Estimates for ideal, clean interfaces

Task: estimate the ML-r²SCAN+rVV10 result for P-6m2 MoP(0001) on Pa-3 PdSb2(100).
Answer: work of separation 2.99 J/m²

Q: What does ML-r²SCAN+rVV10 give for rock-salt lithium iodide (111) with a cubic lead sulfide (111) overlayer?
A: The work of separation is 0.76 J/m².